crystal; symmetry; system; theory; formation energy E_f [eV]
Zr6Cu7Zn16; Fm-3m; neutral Zr vacancy, Zr-rich; ML-r2SCAN; 2.62
Tl₃Cu₂V₂O₈; P1̄; neutral vacancy on the oxygen sublattice, under oxygen-rich conditions; ML-r2SCAN+U; 3.16